Surrogate-model predictions

A-type lanthanum sesquioxide, Li interstitial adjacent to a K interstitial by surrogate DFT-HSE06 (remark: shallow levels aren't counted) → (+2/0) transition level above the valence band 4.88 eV
anatase titanium(IV) oxide (space group No. 141), Ga on the Ti site adjacent to C on the O site by surrogate DFT-HSE06 (remark: shallow levels aren't counted) → (0/-3) transition level above the valence band 3.44 eV
monoclinic ZrO2 (space group P21/c), S on O's site next to Ta on Zr's site by estimated DFT-HSE06 → E_bind for S_O^{••••••} + Ta_Zr^{•} -> (S_O–Ta_Zr)^{•••••••} (positive if bound) -1 eV
HfSiO4 (hafnium(IV) silicate) (space group No. 141), Mn interstitial adjacent to B on the Si site by surrogate DFT-HSE06 (remark: shallow levels aren't counted) → (0/-1) acceptor level above the valence band 5.16 eV
MgO (magnesium monoxide) (space group No. 225), F interstitial adjacent to Cu on the Mg site by estimated DFT-HSE06 → E_bind for Cu_Mg′ + F_i′ -> (Cu_Mg–F_i)′′ (positive if bound) -0.13 eV
h-boron nitride (space group No. 194), B monovacancy adjacent to Ga on the N site by ML-predicted DFT-HSE06 → E_bind for Ga_N^{×} + V_B′ -> (Ga_N–V_B)′ (positive if bound) 6.94 eV
zinc-blende SiGe (space group F-43m), P on Si's site next to interstitial Ni, an ordered alloy by ML-DFT-HSE06 (remark: shallow levels aren't counted) → (+1/0) donor level above the valence band 1.01 eV
YF3 (space group Pnma), Ca migration by the interstitial mechanism, orthorhombic, charge +2 by surrogate DFT-r2SCAN → migration barrier 1.6 eV
alpha-aluminum(III) oxide, vanadium interstitial adjacent to Ga on the Al site by ML-predicted DFT-HSE06 (remark: shallow levels aren't counted) → (-1/-2) double acceptor level below the conduction band 0.4 eV
Si2N2O (space group Cmc21), Y on Si's site next to interstitial K by surrogate DFT-HSE06 → E_bind for Y_Si′ + K_i′ -> (Y_Si–K_i)′′ (positive if bound) -0.01 eV
hexagonal gallium mononitride, H interstitial adjacent to Mg on the Ga site by estimated DFT-HSE06 → E_bind for Mg_Ga′ + H_i^{•} -> (Mg_Ga–H_i)^{×} (positive if bound) 1.12 eV
4H-carborundum, vacancy-assisted diffusion of substitutional Ca on C sites, +2 charge state by ML-DFT-HSE06 → migration barrier 4.56 eV